crystal	symmetry	functional	plasmonic quality −ε1/ε2 at 633 nm
monoclinic La₃Sr₄Zn₂	C2/m	ML-r2SCAN	0.6
PdBi3	R-3m	ML-r2SCAN+rVV10	0.6
tetragonal MgNi₂Ga₂	P4/nmm	ML-r2SCAN	0.7
tetragonal Sr₂Ga₄Sn₃Ge	P4̄m2	ML-r2SCAN	0.0
tetragonal Ag₂Pd₁₄O₉	I4/m	ML-r2SCAN	0.0
La4SnO3	P63/mmc	ML-r2SCAN	0.2
Ca4NiN	C2/c	ML-r2SCAN	0.2
tetragonal Ba₂Pt₄InSb₃	P4̄m2	ML-r2SCAN	0.3
orthorhombic Sc₂Rh₅Si₃	Cmc2₁	ML-r2SCAN	0.0
ZrCuZn11	C2/m	ML-r2SCAN	0.0
tetragonal BaZn₂Ge₂	I4/mmm	ML-r2SCAN	0.0
monoclinic Ca₆CuAg₂	C2/m	ML-r2SCAN	2.0
tetragonal Pd₅AgAl₄	P4/mmm	ML-r2SCAN	1.9
monoclinic Hf₆C₂OLa₃	C2/m	ML-r2SCAN	0.1
orthorhombic La₅Sn₄Ge₄IrC₃	Pmc2₁	ML-r2SCAN	0.0
cubic Y₂IrCu	Fm3̄m	ML-r2SCAN	0.1
orthorhombic Hf₂YVGe₂	Immm	ML-r2SCAN	0.0
orthorhombic TiPd₆Ag₅	Cmmm	ML-r2SCAN	0.3
monoclinic Pd₂Ga₄Ca	C2/m	ML-r2SCAN	0.4
tetragonal Y₄GaRu₃	P4/mmm	ML-r2SCAN	0.2
orthorhombic ordered Mg₀.₅Zn₀.₅Rh	Cmmm	ML-r2SCAN	0.3
trigonal Y₆Mg₅Zn₂Ag₅	P3̄m1	ML-r2SCAN	0.4
Sr4YS5	I4/m	ML-r2SCAN	0.0
tetragonal Sc₅Ir₄Pd	P4/mmm	ML-r2SCAN	0.7